This document contains no calculations or measurements, only machine-learned estimates of what each named method would give. Some random noise has been added.

Next is an As(Sb)-Ni(Ga) pair in gallium antimonide, where surrogate HSE06 puts the complex binding energy for neutral defects (energy cost of separating the pair) at -0.4 eV.
With surrogate r2SCAN+rVV10, the relaxed work of adhesion for CaTiO3(100) (orthorhombic perovskite structure) coated with Rh(001), with N at 0.83 monolayer coverage at the boundary (remark: this method failed a lab check: a work of adhesion's change between two substrates) is 0.54 J/m^2.
Surrogate r2SCAN+rVV10 | Ca(111) bonded to Sc2O3(110) (bixbyite structure) with 3/4 ML of B in between (remark: this method failed a lab check: a work of adhesion's change between two substrates) | work of adhesion (energy per area to part the interface into relaxed surfaces, leaving the impurity where the energy is lower) | 1.09 J/m^2
Entry for one Be atom in place of a host Si atom at the boundary between SiGe(100) and a film of La (remark: an idealized interface): surrogate r²SCAN segregation energy per dopant atom = about -1.5 eV.
With surrogate HSE06, the pair binding energy (neutral defects, energy cost of separating the pair) for interstitial Fe next to interstitial Sc in cubic Sc2O3 (Ia-3) is 0.2 eV.
For the relaxed separation energy per unit area for the interface between Ir(111) and GaN(10-10) (wurtzite structure) containing Mn at a dose of 9.1e14 cm^-2 (remark: this method failed its lab check), the surrogate r2SCAN+rVV10 value is 3.31 J/m^2.
This section concerns α-Ge containing interstitial C attached to the vacancy-centred BiV cluster, whose interstitial detachment energy (cost of moving the added interstitial far from the cluster, all species neutral) in surrogate HSE06 is about 3.4 eV.
Note that the surrogate r2SCAN+rVV10 work of separation (relaxed separated slabs minus the joined interface, per unit area, with the impurity on its preferred side) for the Nb(110)/LiF(110) (rock salt structure) interface after the addition of O at a dose of 7.5e14 cm^-2 (remark: this method failed a lab check: a work of adhesion's change between two substrates) is about 0.7 J/m^2.
The value we adopt for the surrogate HSE06 total binding energy (neutral cluster relative to all its separate neutral parts, positive if bound) of a dopant-vacancy complex of composition Ga3BeV in diamond-cubic Ge (Fd-3m) is 2.3 eV.
Applied to substitutional lanthanum complexed with substitutional fluorine (La_Ge–F_Ge) in germanium, surrogate HSE06 gives the pair binding energy (positive = bound) for neutral pair from neutral constituents as about 3.3 eV.
The short answer is that the surrogate r²SCAN work of separation after relaxation for the RuAl(110)-on-TiC(001) (rock salt structure) interface carrying 2.7 atoms of H per square nanometre (remark: not checked against measurements) is 2.6 J/m^2.
Entry for the Pd2Si/Ge(111) interface with Se at a site normally held by Ge (remark: an idealized interface): surrogate r²SCAN segregation energy (dopant energy at the best interface site minus that inside the semiconductor) = -2.59 eV.
The predicted interfacial work of separation for an overlayer of Bi(0001) on Ti-terminated TiB2(0001) (aluminium diboride structure) with 9.5e14 S atoms per square centimetre at the buried interface (remark: this method has passed no lab check, and failed one on pairs that react), using surrogate r2SCAN+rVV10, is 0.50 J/m^2.
Density functional theory with surrogate HSE06 puts the defect-pair binding energy (all species neutral, positive for attraction) for O substituting for S and the Pd adatom in adjacent positions in the single-layer WS2 lattice at about 0.68 eV.
Estimated separation energy per unit area (after relaxation, impurity kept on the side that minimizes the energy) for an overlayer of Ir(111) on ZrO2(101) (tetragonal zirconia structure) with 2.2e14 H atoms per square centimetre at the buried interface (remark: this method failed a lab check: a work of adhesion's change between two substrates) (surrogate r2SCAN+rVV10): 1.2 J/m^2.
